These calculated values have been blurred a little, so none is exact.

Next is a H–Hf defect pair (H_i–Hf_Al) in theta-Al2O3 (#12), where approximate PBE0 puts the trap level Et − Ev (2+/0) at about 3.98 eV.
The approximate HSE06 with spin–orbit coupling functional places the valence-band edge of GaAs0.5625P0.4375 above that of GaAs for the interface of GaAs0.5625P0.4375 with GaAs on GaAs0.9375Sb0.0625(001) at -0.04 eV.
When a H–vacancy defect pair (H_i–V_Zr) in monoclinic ZrO2 (#14) (remark: the host may rearrange around v_Zr–H_i(0); the host may rearrange around v_Zr(0); v_Zr can rearrange into a lower defect) is treated with approximate hybrid DFT (HSE06), the pairing energy (neutral defects, positive = bound) is about 4.20 eV.
Next is Zn in place of Ge or Si at the interface of Si0.5Ge0.5 on Ge(001) (0.78×10¹⁴ per cm²) (remark: the alloy is an ordered stand-in), where approximate DFT (r2SCAN) puts the interfacial segregation energy (Ge bulk reference) at 0.08 eV.
With exchange and correlation described by approximate r2SCAN (VASP, relaxed), the ΔSBH for electrons for S for Ge in plane 2 (site 5, with 4 Si as neighbours) at a contact of amorphous Ti0.50(Si,Ge)0.50 on Si0.5Ge0.5, wide sample 1 is -0.24 eV.
The approximate hybrid DFT (HSE06) result for the E(solute at interface) − E(solute in bulk GaAs) of Cu_i at the In0.25Ga0.75As/GaAs(001) heterointerface (2D concentration of 1.56×10¹⁴ atoms per cm²) is about -0.12 eV.
Approximate DFT (r2SCAN) E(solute at interface) − E(solute in bulk Si0.5Ge0.5) for Zn replacing Ge or Si at the interface between Si0.5Ge0.5 and the Si(111) substrate (2D concentration of 1.95×10¹⁴ atoms per cm²) (remark: the alloy is an ordered stand-in): 0.00 eV.
The approximate hybrid DFT (HSE06) functional places the pairing energy (neutral defects, positive = bound) for Sn on In's site next to Sn on In's site in CuAu-I ordered InGaAs2 (P-4m2, an ordered alloy) (remark: Sn_In–Sn_In(+2) can rearrange into a lower defect) at -0.2 eV.
Evaluating the pairing energy (neutral defects, positive = bound) for Si on Zn's site next to a vacancy of O in wurtzite ZnO (P63mc) with approximate hybrid DFT (HSE06) gives about -1.3 eV.
For the conduction-band edge of Cu2WS4 above that of MoSTe of 1L-Cu2WS4/1L-MoSTe, approximate r2SCAN+rVV10 with HSE06 band edges yields about 0.02 eV.
Evaluating the ΔSBH for electrons for the B_Ge substitutional defect with 4 Ti, 2 Ge and 1 Si nearest neighbors at site 3 in plane 1 of Si0.5Ge0.5/a-Ti0.50(Si,Ge)0.50 interface sample 4 with approximate HSE06 with spin–orbit coupling gives about 0.0 eV.
For a Si–Ca defect pair (SiAl–CaAl) in AlN, the pairing energy (Ca_Al[+] + Si_Al[+] -> (Ca_Al-Si_Al)[2+], positive = bound) at the approximate DFT (r2SCAN) level of theory is about 0.1 eV.
In approximate r2SCAN (Ansatz, on VASP's structure), the E_seg (bulk → site) associated with Sn_i in the a-Ti0.50Si0.50 layer of a contact to Si (site 1, coordination 1 Ti + 8 Si, sample 1) is -0.08 eV.
